Estimates from a network trained on simulations for known or invented materials (not calculations)

Task: estimate the ML-r²SCAN+rVV10 result for NaSbTe3 (Pnma).
Answer: modulus of rigidity 11 GPa

Task: estimate the ML-RPBE result for the (112̄0) facet of Sc-Zr-Mn compound ScZr₃Mn₈ (R3m, #160).
Answer: DFT-RPBE adsorption energy E_ads of C 0.8 eV

Task: estimate the ML-r2SCAN result for amorphous SiO2/HfO2 with an oxide layer of 75% Sc and 25% La (remark: a learned potential made the glass; this method failed a lab check; the HfO2 is largely crystalline).
Answer: threshold voltage shift -0.28 V

Q: What does ML-r2SCAN give for titanium vanadium phosphide (TiV₂P₃) (P3̄m1, #164)?
A: The estimated E_gap is 0.0 eV.

Q: What does ML-r²SCAN+rVV10 give for P₀.₈₁W₀.₁₉O₂.₅₉₅ glass (remark: a learned potential made the glass)?
A: The Young's modulus (Y) is 49 GPa.

Task: estimate the ML-r2SCAN result for Y2N (R-3m).
Answer: bulk modulus K 80 GPa

Task: estimate the ML-r²SCAN+U result for NiZrTeO₆ (P3̄1c, #163) (remark: without LO-TO splitting).
Answer: highest Γ-point phonon frequency 720 cm⁻¹

Q: What does ML-r2SCAN give for the largely disordered AlBa/a-Al₂O₃ interface (remark: a learned potential made the glass; this method failed a lab check)?
A: The Φm,eff is 3.1 eV.

Task: estimate the ML-r2SCAN result for the neutral point defect v_C in chromium molybdenum carbide (Cr₇Mo₇C₅) (Pnma, #62) (C-rich).
Answer: E_f 1.3 eV

Task: estimate the ML-HSE06 result for the point defect Brᵢ in iridium bromide (IrBr₃) (R3̄c, #167) (remark: further charges may be stable).
Answer: E(0/-) - E_VBM 1.4 eV

Q: What does ML-r²SCAN+rVV10 give for strontium lead uranium sulfide (Sr₂PbUS₆) (R3, #146)?
A: The estimated E_gap is 0.9 eV.

Q: What does ML-r2SCAN give for In₆GePt₂ (Pma2, #28)?
A: The estimated E_gap is 0.0 eV.

Task: estimate the ML-r²SCAN on a learned potential's paths result for Ir vacancy migration in Ir (P6₃/mmc, #194) (path: the easiest).
Answer: diffusion energy barrier 2.2 eV

Task: estimate the ML-r2SCAN result for Zn₀.₅₃W₀.₂₃Hf₀.₁₃Si₀.₁₁O₁.₇ glass (remark: a learned potential made the glass).
Answer: static dielectric constant 12

Q: What does an ML model of a dielectric-dependent hybrid with spin–orbit coupling give for the interface of LaSc₀.₇₅Al₀.₂₅O₃ with CaHfO₃, pseudomorphic on SrTiO₃(001) (remark: this method failed a lab check)?
A: The valence-band edge of the first layer above that of the second layer is 0.5 eV.

Task: estimate the ML-r²SCAN+rVV10 with HSE06 band edges result for I4/mcm CuAl2(110) on Fm-3m BaS(100) (remark: this method failed a lab check).
Answer: n-type Schottky barrier height 0.5 eV

Task: estimate the ML-r2SCAN result for a pair of Ca_Sc and Sc_Ca antisite defects in Ca-Sc-Cu compound CaScCu₂ (P4/mmm, #123) (charge: 0).
Answer: antisite pair formation energy (nearby sites) 0.5 eV

Q: What does ML-r²SCAN+U give for Li2MnU3O11 (R-3c)?
A: The mh is 4 m_0.

Task: estimate the ML-HSE06 with spin–orbit coupling result for the interface of In₀.₆₂₅Al₀.₀₆₂₅Ga₀.₃₁₂₅P with Al₀.₆₈₇₅Ga₀.₃₁₂₅As₀.₆₂₅Sb₀.₃₇₅, pseudomorphic on InAs₀.₆₂₅P₀.₃₇₅(001) (remark: this method failed a lab check).
Answer: valence-band edge of the first layer above that of the second layer -0.3 eV

Q: What does ML-r2SCAN give for scandium zirconium nitride (ScZrN₂) (P4/mmm, #123)?
A: The estimated E_gap is 0.0 eV.

Task: estimate the ML-r²SCAN+U result for copper nickel chromium oxide (Cu₇NiCr₈O₃₂) (P1̄, #2).
Answer: modulus of rigidity 35 GPa

Task: estimate the ML-r²SCAN with HSE06's shift result for Ta₀.₄₆Ga₀.₃₈Al₀.₁₆O₁.₉₆ glass (remark: a learned potential made the glass; this method failed a lab check).
Answer: estimated Tauc gap 4.9 eV

Task: estimate the ML-r2SCAN result for an isolated Si impurity in fcc Ni.
Answer: heat of solution ΔH_sol from the pure element -1.5 eV

Q: What does ML-HSE06 with spin–orbit coupling give for the interface of GaAs with Al₀.₆₂₅Ga₀.₃₇₅As₀.₇₅P₀.₂₅, pseudomorphic on AlP(001) (remark: this method failed a lab check)?
A: The valence-band edge of the first layer above that of the second layer is 0.5 eV.